formula  space group  method  result
MgCo9Ge2  P4/mmm  ML-r²SCAN  absorptive part of the interband relative permittivity at 2 eV 21.2
Sr3HfAl3Mo7Pt6Pb3  R32  ML-r²SCAN  lowest bare plasma energy over all polarisations 1.13 eV